crystal, symmetry, system, method, remark, result
TiTa4Re11, Pm-3m, -, ML-r2SCAN meta-GGA, -, formation energy from the elements -0.28 eV/atom
MoO6SrV, "P1, No. 1", -, ML-r²SCAN+U, -, hole mass 9.9 m0
Ni2O15Ta8, "C2/c, No. 15", -, ML-r2SCAN meta-GGA, -, shear modulus μ 91 GPa
Ag2CaS2, "P21/c, No. 14", -, ML-r2SCAN meta-GGA, -, hole mass 1.16 m0
BaClHgI, "P4/nmm, No. 129", -, ML-HSE06 hybrid DFT, -, estimated Eg 1.89 eV
amorphous Al68Hf25Ba7 oxide, -, -, ML-r²SCAN+rVV10, a learned potential made the glass, ΔEf -3.37 eV/atom
Hg2S5SnZn2, "P-1, No. 2", "neutral Hg monovacancy (V_Hg), Hg-rich growth conditions", ML-r²SCAN+rVV10, -, formation energy 1.09 eV
fcc Sn, -, dilute Ba dopant, ML-r2SCAN meta-GGA, -, solution energy relative to the elemental solute -1.00 eV